Ce3PdIn11 (P4/mmm) | ML-DFT-r2SCAN | formation energy from the elements -0.5 eV per atom
PtMo2Zn (Pnna) | ML-DFT-r2SCAN | formation energy from the elements -0.2 eV per atom
Cd6MoAs7P7 (I4/m) | ML-r²SCAN+rVV10 | formation energy from the elements 0.0 eV per atom
ordered In3.75Ga0.25Sn (P4/mmm) | ML-DFT-r2SCAN | formation energy from the elements 0.1 eV per atom